NbCu2YBa2O8 in No. 123; ML-r2SCAN; Poisson ratio: 0.259
Ni2Co3Ca2B4 in No. 69; ML-r2SCAN; resistivity times mean free path: 22.3 ×10⁻¹⁶ Ω m²